Compound  Space group  System  Method  Remark  Result
SrSb₃P₁₁S₆O₂₈  P1̄  -  ML-DFT-HSE06  -  predicted bandgap energy 4.30 eV
GaS(0001) covered by RbAlF₄(001)  -  -  ML-r2SCAN+rVV10  this method failed a lab check  work of interfacial separation 0.15 J m⁻²
Mn₃AlTl₂Co₃Se₆  P3m1  -  ML-DFT-PBEsol  -  modulus of rigidity (G) 16.2 GPa
GaSb₀.₄₃₇₅As₀.₅₆₂₅/InP₀.₉₃₇₅As₀.₀₆₂₅ heterojunction (substrate: In₀.₃₇₅Ga₀.₆₂₅As(001))  -  -  ML-HSE06+SOC  this method failed a lab check  VBO (GaAs₀.₅₆₂₅Sb₀.₄₃₇₅ relative to InAs₀.₀₆₂₅P₀.₉₃₇₅) 0.74 eV
LiAg₃HgGe₂S₇  Cc  (1 1 1̄) surface  ML-DFT-r2SCAN  -  γ_surf 0.33 J m⁻²
ZnAs₂Se₂S₂  P1  lithium-for-zinc substitution  ML-DD-RSH-CAM  further charges may be stable  (0/−) charge transition level above the VBM 0.24 eV
a-Si₀.₇₅Al₀.₂Ti₀.₀₅O₁.₂₈₉N₀.₄₀₇  -  -  ML-DFT-HSE06  a learned potential made the glass  predicted band gap Eg including band-tail states 3.61 eV
YCr₂C₃  P3̄m1  (011̄2) surface  ML-DFT-r2SCAN  -  work function 3.45 eV
Rb₄NaAl₅Cd₆P₄S₁₀  R3m  -  ML-DFT-HSE06  -  predicted bandgap energy 2.56 eV
Ag₂HgGeS₄  Pc  interstitial hydrogen atom  ML-r2SCAN with HSE06 band edges  further charges may be stable  (+/0) charge transition level above the VBM 1.53 eV
AgCuPO₄  C2/m  oxygen monovacancy  ML-DFT-HSE06  further charges may be stable  (+/0) charge transition level above the VBM 0.83 eV
AlTeI  Pmn2₁  -  ML-DFT-r2SCAN  -  enthalpy of formation -0.68 eV atom⁻¹
Na₃AgO₂(112)/BaZnF₄(010) interface  -  -  ML-r2SCAN+rVV10 with HSE06 band edges  -  VBO (Na₃AgO₂ relative to BaZnF₄) 4.95 eV
MgAgP₃O₉  P2₁2₁2₁  -  ML-DFT-r2SCAN  without LO-TO splitting  ω_max(Γ) 1297 1/cm
In₃YAs₄  P4̄3m  Y and In on each other's sites, charge: 0  ML-DFT-r2SCAN  -  E_f (close antisite pair) 1.74 eV
LiLa₄Pt₃  I4/mmm  (2 1 3) surface  ML-DFT-r2SCAN  -  work function 2.67 eV
InBS₃  P1̄  chlorine-for-sulfur substitution  ML-DFT-HSE06  further charges may be stable  (+/0) charge transition level above the VBM 2.23 eV
Pd(111) bonded to Ti-ended orthorhombic perovskite-type CaTiO₃(010)  -  -  ML-r2SCAN+rVV10  this method failed a lab check  work of separation (WoS) 1.37 J m⁻²
HfTiBe4C2N8  P21/m  -  ML-DFT-r2SCAN  -  ion-clamped dielectric constant (r²SCAN) 6.14
Si0.5Ge0.4375Sn0.0625/Si0.4375Ge0.5625 on Si0.875Ge0.125(001)  -  -  ML-HSE06+SOC  this method failed a lab check  CBO (Si₀.₄₃₇₅Ge₀.₅₆₂₅ relative to Si₀.₅Ge₀.₄₃₇₅Sn₀.₀₆₂₅) 0.06 eV
amorphous Ge14Se80Hf6  -  -  ML-r2SCAN+rVV10  a learned potential made the glass  mass density ρm 4.46 g/cc
MoN₁₂  R3̄  temperature: 300  ML-DFT-r2SCAN  -  average LTC at 300 K excluding isotope scattering, from r2SCAN Boltzmann transport calculations 1.27 W/mK
ZnGa₂SiAs₄  I4̄2m  lithium-for-zinc substitution  ML-DFT-HSE06  further charges may be stable  (0/−) charge transition level above the VBM 0.02 eV
Cu(111) covered by Li(100)  -  -  ML-r2SCAN+rVV10  this method failed a lab check  work of interfacial separation 1.99 J m⁻²
VFeSi2  P21  -  ML-r2SCAN, quasi-harmonic to first order  -  r²SCAN orientation-averaged coefficient of linear thermal expansion at 300 K 9.3 ppm/°C
Cu₃MgFe₈O₁₆  P4̄m2  -  ML-r2SCAN+U  -  enthalpy of formation -1.58 eV atom⁻¹
ZrZn₂/4H-SiC(0001) Schottky contact  -  -  ML-DFT-r2SCAN  -  interface energy E_int 0.97 J m⁻²
YAgSe₂  P3m1  neutral selenium monovacancy, Se-rich  ML-r2SCAN+rVV10  -  formation energy 2.50 eV
SrCu₂  I4₁/amd  -  ML-DFT-r2SCAN  -  predicted bandgap energy 0.00 eV
LiGePrO₄  I4̄  (1 0 0) surface  an ML model of the study of adsorption in HSE06+D4 (starting from r2SCAN's structures)  -  adsorption energy E_ads of OH calculated using HSE06 with the D4 dispersion correction 1.24 eV
cubic Mg₂Si  -  aluminum-for-magnesium substitution  ML-r2SCAN with HSE06 band edges  further charges may be stable  (0/−) charge transition level above the VBM 0.77 eV
amorphous 66.7HfO₂·25.8ZrO₂·7.5Ta₂O₅  -  -  ML-r2SCAN with HSE06's shift  a learned potential made the glass; this method failed a lab check  predicted Tauc optical gap 5.02 eV